* MgCd2Te3 (space group Cmc21): ML-r2SCAN+rVV10 shifted to the HSE06 gap direct absorption edge (α = 1 μm⁻¹) 2.22 eV